Values estimated by a neural network for possibly hypothetical materials

crystal  functional  remark  static dielectric constant
(ZnO)₀.₆₅₈(In₂O₃)₀.₂₀₁(Ga₂O₃)₀.₁₄₁ glass  ML-DFT (r2SCAN)  a learned potential made the glass  13.7
amorphous Al46Nb37Hf17 oxide  ML-DFT (r2SCAN)  a learned potential made the glass  15.1
P₂₁Te₃₆Se₄₃ glass  ML-DFT (r2SCAN)  a learned potential made the glass  19.0
Si₀.₉₁Y₀.₀₉O₁.₅₄₆N₀.₂₇₃ glass  ML-DFT (r2SCAN)  a learned potential made the glass  5.48
amorphous Lu28Ag19S53  ML-DFT (r2SCAN)  a learned potential made the glass  16.5
(SnO₂)₀.₇₉₅(Ga₂O₃)₀.₀₉₁(Ta₂O₅)₀.₀₄₅(MgO)₀.₀₆₈ glass  ML-DFT (r2SCAN)  a learned potential made the glass  14.4
Al₅₉Se₂₄S₁₇ glass  ML-DFT (r2SCAN)  a learned potential made the glass  10.5
(In₂O₃)₀.₄₀₆(HfO₂)₀.₄₃₅(SnO₂)₀.₁₁₆(Nb₂O₅)₀.₀₄₃ glass  ML-DFT (r2SCAN)  a learned potential made the glass  17.6
(SiO₂)₀.₆₈₄(P₂O₅)₀.₂₂₄(Nb₂O₅)₀.₀₉₂ glass  ML-DFT (r2SCAN)  a learned potential made the glass  5.58
Y₀.₆₇Hf₀.₂₆Zr₀.₀₇O₀.₂₇₆N₀.₉₂₆ glass  ML-DFT (r2SCAN)  a learned potential made the glass  22.5
(HfO₂)₀.₈₂(ZrO₂)₀.₁₁(TiO₂)₀.₀₇ glass  ML-DFT (r2SCAN)  a learned potential made the glass  20.3
(ZnO)₀.₇₆₅(In₂O₃)₀.₁(Ga₂O₃)₀.₀₇₆(MgO)₀.₀₅₉ glass  ML-DFT (r2SCAN)  a learned potential made the glass  12.9
Mo₁₈Te₈₂ glass  ML-DFT (r2SCAN)  a learned potential made the glass  26.9
(Al₂O₃)₀.₄₁₆(HfO₂)₀.₅₄(Ga₂O₃)₀.₀₄₄ glass  ML-DFT (r2SCAN)  a learned potential made the glass  12.6
a-Ge0.62Nb0.15Si0.14Sn0.09O2.08  ML-DFT (r2SCAN)  a learned potential made the glass  7.10
amorphous Ge4Se78Te18  ML-DFT (r2SCAN)  a learned potential made the glass  13.0
Sn₄₀S₆₀ glass (at.%)  ML-DFT (r2SCAN)  a learned potential made the glass  23.0
amorphous Te73N27 oxide  ML-DFT (r2SCAN)  a learned potential made the glass  22.0
amorphous Hf51Si31Zr11La7 oxide  ML-DFT (r2SCAN)  a learned potential made the glass  13.8
Te₀.₇₉Sn₀.₁₈Sr₀.₀₃O₁.₀₉N₀.₅₈₇ glass  ML-DFT (r2SCAN)  a learned potential made the glass  19.6
Ge₄₄As₂₂P₆Te₂₈ glass  ML-DFT (r2SCAN)  a learned potential made the glass  26.2
amorphous Ge51Si49 oxide  ML-DFT (r2SCAN)  a learned potential made the glass  4.62
Si₀.₅₃Al₀.₄₇O₀.₈₈₃N₀.₅₈₈ glass  ML-DFT (r2SCAN)  a learned potential made the glass  7.8
(MgO)₀.₅₈(HfO₂)₀.₄₂ glass  ML-DFT (r2SCAN)  a learned potential made the glass  14.9